# Surrogate-model predictions for materials that may not exist

When tetragonal Sr2CoGe3Ga4 [P-4m2] is calculated with ML-r2SCAN (remark: probably metallic, and in good metals electrons carry most of the heat), the κ_L,min is 0.657 W/(m K).

We ran ML-r2SCAN+rVV10 on Y6Te3PS2 [C2/m] (remark: probably metallic, and in good metals electrons carry most of the heat) and found that its κ_L,min is 0.704 W/(m K).

We ran ML-r2SCAN+rVV10 on monoclinic Sc2Ti4AsS9 [C2/m] (remark: probably metallic, and in good metals electrons carry most of the heat) and found that its κ_L,min is 0.93 W/(m K).

We ran ML-r2SCAN on monoclinic yttrium niobium oxide (YNbO4) [P2/c] and found that its κ_L,min is 1.45 W/(m K).

When orthorhombic lutetium carbide (Lu4C3) [Pmm2] is calculated with ML-r2SCAN, the κ_L,min is 0.724 W/(m K).

We ran ML-r2SCAN on trigonal strontium lanthanum tin sulfide (Sr3La2Sn3S9) [P312] and found that its κ_L,min is 0.536 W/(m K).

We ran ML-r2SCAN on cubic intermetallic ZrIr2Ru [Fm-3m] (remark: probably metallic, and in good metals electrons carry most of the heat) and found that its κ_L,min is 0.97 W/(m K).

We ran ML-r2SCAN on tetragonal titanium nickel cobalt silicide (Ti2Ni3CoSi4) [P-4m2] (remark: probably metallic, and in good metals electrons carry most of the heat) and found that its κ_L,min is 1.46 W/(m K).

We ran ML-r2SCAN+U on monoclinic GaSb2O5 [C2/c] and found that its κ_L,min is 0.791 W/(m K).

When Cs2NaMnF6 [C2/m] is calculated with ML-r2SCAN+U, the κ_L,min is 0.642 W/(m K).

When tetragonal HfZr2GeO8 [I-42m] is calculated with ML-r2SCAN, the κ_L,min is 1.30 W/(m K).

When YTiGa [P-6m2] is calculated with ML-r2SCAN (remark: probably metallic, and in good metals electrons carry most of the heat), the κ_L,min is 0.800 W/(m K).

We ran ML-r2SCAN on trigonal intermetallic Mn7Nb2 [P-3m1] (remark: probably metallic, and in good metals electrons carry most of the heat) and found that its κ_L,min is 1.04 W/(m K).

When orthorhombic Sc2Nb2V3C2O18 [Pmc2_1] is calculated with ML-r2SCAN+U, the κ_L,min is 1.51 W/(m K).

When triclinic intermetallic Y2CaGa [P1] is calculated with ML-r2SCAN (remark: probably metallic, and in good metals electrons carry most of the heat), the κ_L,min is 0.521 W/(m K).

When monoclinic gallium silicide (Ga2Si) [P2/c] is calculated with ML-r2SCAN (remark: probably metallic, and in good metals electrons carry most of the heat), the κ_L,min is 0.770 W/(m K).

When monoclinic intermetallic Ba8AgIn2 [C2/m] is calculated with ML-r2SCAN (remark: probably metallic, and in good metals electrons carry most of the heat), the κ_L,min is 0.217 W/(m K).

We ran ML-r2SCAN on tetragonal intermetallic Mg2Cu9Ni [P4/mmm] (remark: probably metallic, and in good metals electrons carry most of the heat) and found that its κ_L,min is 1.05 W/(m K).

When RhCo4Pd [F-43m] is calculated with ML-r2SCAN (remark: probably metallic, and in good metals electrons carry most of the heat), the κ_L,min is 1.18 W/(m K).

We ran ML-r2SCAN+rVV10 on tetragonal Si7H4ClO2F [I4_1/a] and found that its κ_L,min is 0.715 W/(m K).

We ran ML-r2SCAN on CaLa6Bi2N2 [R3m] (remark: probably metallic, and in good metals electrons carry most of the heat) and found that its κ_L,min is 0.437 W/(m K).

We ran ML-r2SCAN on tetragonal potassium palladium oxide (K2PdO2) [I4/mmm] and found that its κ_L,min is 0.657 W/(m K).

We ran ML-r2SCAN+rVV10 on Nb(AsF6)F4 [P-1] and found that its κ_L,min is 0.556 W/(m K).

When cubic intermetallic Mg6IrPt [Pm-3] is calculated with ML-r2SCAN (remark: probably metallic, and in good metals electrons carry most of the heat), the κ_L,min is 0.723 W/(m K).

We ran ML-r2SCAN on Ni2RhPt [P4/mmm] (remark: probably metallic, and in good metals electrons carry most of the heat) and found that its κ_L,min is 1.10 W/(m K).

We ran ML-r2SCAN on monoclinic intermetallic Zr2VPd9 [Pm] (remark: probably metallic, and in good metals electrons carry most of the heat) and found that its κ_L,min is 0.94 W/(m K).

We ran ML-r2SCAN on cubic manganese antimonide (MnSb3) [Im-3] (remark: probably metallic, and in good metals electrons carry most of the heat) and found that its κ_L,min is 0.506 W/(m K).

We ran ML-r2SCAN+rVV10 on La12YHo2Te6S3 [P2/m] (remark: probably metallic, and in good metals electrons carry most of the heat) and found that its κ_L,min is 0.462 W/(m K).

We ran ML-r2SCAN on orthorhombic Cr3N2B2 [Cmmm] (remark: probably metallic, and in good metals electrons carry most of the heat) and found that its κ_L,min is 2.62 W/(m K).

When Rb2MnCu4GeSe [Pnma] is calculated with ML-r2SCAN+rVV10, the κ_L,min is 0.445 W/(m K).

We ran ML-r2SCAN+rVV10 on monoclinic uranium silver magnesium telluride (UAgMgTe3) [P2_1/m] and found that its κ_L,min is 0.387 W/(m K).

When tetragonal intermetallic La9In4 [I4/m] is calculated with ML-r2SCAN (remark: probably metallic, and in good metals electrons carry most of the heat), the κ_L,min is 0.326 W/(m K).